Estimated by a model fitted to DFT

R-3c Ga2O3(01-12) on R-3m GeSb2Te4(0001) / surrogate r2SCAN+rVV10 / work per unit area to separate the interface into two free surfaces: 0.4 J m⁻²
cubic ZrIr3 (111) on hexagonal AlN (11-20) / surrogate r2SCAN+rVV10 (remark: this method failed a lab check: work of separation) / work per unit area to separate the interface into two free surfaces: 2.8 J m⁻²
orthorhombic K2PtS2 (001) on NaCl-type LiI (110) / surrogate r2SCAN+rVV10 / work per unit area to separate the interface into two free surfaces: 0.2 J m⁻²
C15 PrPt2 (111) on orthorhombic AuSn4 (010) / surrogate r2SCAN+rVV10 / work per unit area to separate the interface into two free surfaces: 2.5 J m⁻²